Calculated results with some random noise added

Q: What does approximate r²SCAN give for interstitial helium diffusion in Al2O3 [#12] (θ-phase, charge state 0)?
A: The migration barrier along [0 1 0] is 1.48 eV.

Q: What does approximate HSE give for Sb on Si's site next to interstitial Si in diamond cubic Si [Fd-3m] (remark: Sb_Si–Si_i(+1) is lower with its parts further apart)?
A: The E_bind (Sb_Si^+1 + Si_i^0 → (Sb_Si-Si_i)^+1, energy released on pairing) is 0.17 eV.